# Values estimated by a neural network for real and hypothetical materials (not first-principles results)

With ML-r2SCAN, we obtain for LiMnRhO4 (space group P4122) a hole effective mass of 5.7 m_e.

With ML-r2SCAN, we obtain for the (131) Sc4FeTe surface (space group C2/c) an E_vac − EF of 3.18 eV.

With ML-r2SCAN+D3, we obtain for glassy antimony-tellurium-selenium-sulfur (22 at.% Sb, 32 at.% Te, 15 at.% Se and 31 at.% S) (remark: a learned potential made the glass) a ΔEf of -0.05 eV/atom.

Calculations on RaHf7Si7C3 (space group Cmmm) with ML-r2SCAN yield an E_form of -0.69 eV/atom.

With ML-r2SCAN+rVV10, we obtain for YGe3(010) (Cmcm) grown on titanium dioxide (112) (I41/amd) (remark: this method failed a lab check) a work of separation (WoS) of 2.02 J/m2.

With ML-r2SCAN, we obtain for the (010) Y2Pt4Al3 surface (space group Cmce) a surface energy γ of 1.52 J/m2.

Calculations on InAs0.625P0.375/AlAs0.125Sb0.875 on InP(110) with ML-HSE06 + SOC (remark: this method failed a lab check) yield a CBO (AlAs0.125Sb0.875 − InAs0.625P0.375) of 0.69 eV.

Calculations on RbSr2Br5 (space group Cmcm) with ML-HSE06 yield an estimated bandgap energy of 5.46 eV.

Calculations on potassium periodate (space group I41/a) with ML-HSE06 (remark: without LO-TO splitting) yield a highest phonon wavenumber at q = 0 (without LO–TO splitting) of 886 1/cm.

Calculations on Ir2MnSn (space group I4/mmm) with ML-r2SCAN yield a bulk modulus B0 of 217 GPa.

Calculations on Mg3Mo2O7 (space group Cc) (at 300 K) with ML-r2SCAN+U yield an isotopically pure lattice thermal conductivity of 8.2 W/(m K).

With ML-r2SCAN, we obtain for glassy Zr26.9Zn4.8Ta2.8O65.5 (remark: a learned potential made the glass) a static relative permittivity εr of 23.2.

With ML-r2SCAN, we obtain for ZrNi2Si2 on Si(111) an interface energy E_int of 1.04 J/m2.

Calculations on Be2TeSe (space group Cmmm) with ML-r2SCAN and r2SCAN+rVV10 yield a clamped-ion dielectric permittivity ε(∞) of 6.14.

Calculations on Mg24Zr5ReO36 (space group P-3) with ML-r2SCAN yield an estimated bandgap energy of 1.69 eV.

Calculations on Cs8LaScIn2Sb4Se4 (space group Pnma) (temperature: 300) with ML-r2SCAN yield a direction-averaged phonon thermal conductivity of the isotopically pure crystal at 300 K from the Boltzmann transport equation with r2SCAN of 0.34 W/(m K).